Surrogate-model predictions

{"compound": "diamond-cubic Ge", "space_group": "No. 227", "system": "complex of a substitutional Bi impurity and a substitutional N impurity", "method": "ML-estimated HSE06 hybrid DFT", "binding energy (positive if they attract) (Bi_Ge(+1) + N_Ge(-1) → Bi_Ge–N_Ge(0)) [eV]": 1.32}
{"compound": "monoclinic HfO2", "space_group": "No. 14", "system": "complex of substitutional Sr on the Hf site and substitutional Te on the O site", "method": "surrogate HSE06 hybrid DFT", "binding energy (positive if they attract) (between neutral defects) [eV]": 3.52}